{"compound": "LaY₃Mo₈O₂₄ (lanthanum yttrium molybdenum oxide)", "space_group": "P2₁", "method": "ML-r2SCAN+U", "bulk modulus [GPa]": 154}
{"compound": "MoPO4", "space_group": "I-43m", "method": "ML-r2SCAN+U", "bulk modulus [GPa]": 123}
{"compound": "Pd8Te", "space_group": "I4/mmm", "method": "ML-r2SCAN+rVV10", "bulk modulus [GPa]": 182}
{"compound": "Sc₆Au₅Ge (scandium gold germanide)", "space_group": "Cmmm", "method": "ML-DFT (r2SCAN)", "bulk modulus [GPa]": 110}
{"compound": "CaLaCuAlO₆", "space_group": "P222", "method": "ML-r2SCAN+rVV10", "bulk modulus [GPa]": 173}
{"compound": "MgScInS₄ (magnesium scandium indium sulfide)", "space_group": "P2/c", "method": "ML-r2SCAN+rVV10", "bulk modulus [GPa]": 77}
{"compound": "SrLaMnRhO₆", "space_group": "R3", "method": "ML-r2SCAN+U", "bulk modulus [GPa]": 180}
{"compound": "Ba-Pd-Bi compound BaPd₂Bi", "space_group": "Pnma", "method": "ML-DFT (r2SCAN)", "bulk modulus [GPa]": 60}
{"compound": "AsCrSnSe3", "space_group": "Cmcm", "method": "ML-DFT (r2SCAN)", "bulk modulus [GPa]": 40.5}
{"compound": "K₂U₂S₇ (potassium uranium sulfide)", "space_group": "C2/m", "method": "ML-r2SCAN+U", "bulk modulus [GPa]": 29.0}
{"compound": "In2Pt2Si3", "space_group": "P-31m", "method": "ML-DFT (r2SCAN)", "bulk modulus [GPa]": 114}
{"compound": "Li₂ZrZnS₂O₂", "space_group": "I4̄m2", "method": "ML-DFT (r2SCAN)", "bulk modulus [GPa]": 89}